Machine-learning estimates, not calculations

At the ML-HSE06 level, gallium on the tungsten site paired with a H_i interstitial in bulk 2H-WSe2 (remark: shallow levels aren't counted) shows a transition level above valence band (-1/-2) of 0.68 eV. At the ML-predicted HSE06 level, a nearest-neighbor pair of a Se_O substitution and La replacing an Al atom in alpha-Al2O3 shows an equilibrium binding energy at mid-gap of 0.36 eV. According to estimated HSE06, Be on the In sublattice next to a single Cu atom replacing In in In0.5Ga0.5As, with In and Ga in alternate (001) planes (the real alloy is mostly random) (remark: shallow levels aren't counted) has a transition level above valence band (-1/-2) of 0.28 eV. According to surrogate r2SCAN, Cr in interstitial configuration carrying total charge +2 in cubic BN has a migration energy of 2.4 eV. At the surrogate HSE06 level, Br on O's site next to interstitial N in α-quartz SiO2 (remark: shallow levels aren't counted) shows a transition level above valence band (0/-2) of 7 eV. According to estimated HSE06, a Cr_i interstitial beside C replacing a Zr atom in HfZrO4 (Pc) (an ordered alloy) has a binding energy (positive if they attract) (C_Zr(-4) + Cr_i(-1) → C_Zr–Cr_i(-5)) of 2.15 eV. At the surrogate r2SCAN level, the +3 state of Lu(i) in 4H-SiC shows a migration barrier of 1.97 eV. According to estimated HSE06, a Be atom occupying an In site next to Mg at an In site in bixbyite In2O3 has a binding energy with the Fermi level at mid-gap of 0.24 eV. At the ML-HSE06 level, a nearest-neighbor pair of a missing hafnium atom and a La_Hf substitution in o-HfO2 (Pca21) (remark: shallow levels aren't counted) shows a thermodynamic charge transition level (-3/-5) from the valence band of 2.27 eV. According to estimated HSE06, Y in place of one Ga atom beside a B_Ga substitution in zinc-blende GaAs has a neutral complex dissociation energy of 0.18 eV. At the surrogate HSE06 level, the nearest-neighbour configuration of substitutional Al on the Mo site and the K_i defect in bulk 2H-MoS2 (remark: shallow levels aren't counted) shows a transition level above valence band (0/-1) of 0.19 eV. At the ML-predicted HSE06 level, a complex of Al at a Si site and a Zn atom occupying a Si site in β-Si3N4 shows a binding energy (positive if they attract) (Al_Si(-1) + Zn_Si(0) → Al_Si–Zn_Si(-1)) of 0.36 eV.